Predictions of a model fitted to DFT for known or invented materials.

Calculations on amorphous Si0.5Zr0.43Ca0.07Ox with ML-r2SCAN with HSE06's shift (remark: a learned potential made the glass; this method failed a lab check) yield a predicted optical band gap Eg from the Tauc plot of 5.7 eV.

With ML-r2SCAN meta-GGA, we obtain for amorphous germanium magnesium oxynitride (Ge0.74Mg0.26O1.539N0.134) (remark: a learned potential made the glass) a ΔEf of -2.1 eV per atom.

Calculations on the (001) surface of Sr4Hf3O10 (I4/mmm) (from the bulk band edges) with ML-r2SCAN meta-GGA yield an ionization energy of 4.6 eV.

With ML-r2SCAN+rVV10 with HSE06 band edges, we obtain for I4/mmm SrGa4(112) on P42/mnm MgSb2O6(100) (remark: this method failed a lab check) a barrier height ΦBn of -0.2 eV.

With ML-r2SCAN meta-GGA, we obtain for crystalline LaRuC2 on amorphous Al2O3 (remark: a learned potential made the glass; this method failed a lab check) a Φm,eff of 3.5 eV.

Calculations on amorphous Si0.59Al0.19Y0.12Sn0.1Ox with ML-r2SCAN+rVV10 (remark: a learned potential made the glass) yield an energy of formation of -2.9 eV per atom.

With ML-r2SCAN+rVV10, we obtain for amorphous Al0.67Ti0.21Te0.12Ox (remark: a learned potential made the glass) a modulus of elasticity of 130 GPa.

Calculations on a film of SnO2(100) on Bi12SiO20(110) with ML-r2SCAN+rVV10 (remark: this method failed a lab check) yield a work of interfacial separation of 0.8 J/m^2.

Calculations on C2/m Al2O3(100) on Pm-3m BaZrO3(100), fit 2 with ML-r2SCAN+rVV10 (remark: this method failed a lab check) yield a work of interfacial separation of 1.8 J/m^2.

Calculations on the rhombohedral Ba2Cu3Si3Bi4Pd18 (11-20) surface (#160) with ML-r2SCAN meta-GGA yield an energy of fluorine adsorption with the regularized-restored SCAN (r²SCAN) functional of -1.4 eV.

Calculations on Al(111) on MgSiN2(010) with ML-r2SCAN+rVV10 (remark: this method failed a lab check) yield a work of separation (WoS) of 1.8 J/m^2.

With ML-HSE06+SOC, we obtain for the AlN/In0.0625Al0.0625Ga0.875N heterojunction on GaN(0001) (remark: this method failed a lab check) a conduction band offset Ec(In0.0625Al0.0625Ga0.875N) − Ec(AlN) of -1.5 eV.

Calculations on the (111) surface of RhCuPt2 (I4/mmm) with ML-r2SCAN meta-GGA yield a workfunction of 5.0 eV.

With ML-r2SCAN meta-GGA, we obtain for cubic LuCu7O12 (#204) a r2SCAN-BTE orientationally averaged lattice thermal conductivity at room temperature in the isotopically pure limit of 8 W m-1 K-1.

With ML-r2SCAN+rVV10, we obtain for C26H16N8O2 (P-1) a formation energy of 0.0 eV per atom.

With ML-r2SCAN+rVV10, we obtain for amorphous Si0.7Al0.3Ox (remark: a learned potential made the glass) an energy of formation of -3.0 eV per atom.

With ML-r2SCAN meta-GGA, we obtain for the (001) surface of Sr4RhSn11O16 (P1) an ionization energy of 4.5 eV.

With ML-HSE06 hybrid DFT, we obtain for an O_i center in orthorhombic Sc3NbInAuO10 (#61) (remark: further charges may be stable) a transition level ε(+/0) measured from the VBM of 0.9 eV.

With ML-r2SCAN meta-GGA, we obtain for orthorhombic BaInF5 (#71) a modulus of rigidity (G) of 22 GPa.

Calculations on amorphous W–Se (35 at.% W and 65 at.% Se) with ML-r2SCAN+rVV10 (remark: a learned potential made the glass) yield an energy of formation of -0.5 eV per atom.

Calculations on orthorhombic Te2MoO7 (#31) with ML-r2SCAN+D4 (remark: without LO-TO splitting) yield a top zone-centre optical mode of 958 cm⁻¹.

With ML-r2SCAN meta-GGA, we obtain for the Fe3Ir–amorphous HfO2 interface (remark: a learned potential made the glass; this method failed a lab check) a Φm,eff of 4.3 eV.

With ML-r2SCAN+rVV10 with HSE06 band edges, we obtain for the 1L-WSSe (S side down)/Rh(111) interface (remark: this method failed a lab check) a barrier height ΦBn of 0.8 eV.

Calculations on rhombohedral Na4CaI6 (#167) with ML-r2SCAN and r2SCAN+rVV10 yield a static εr of 7.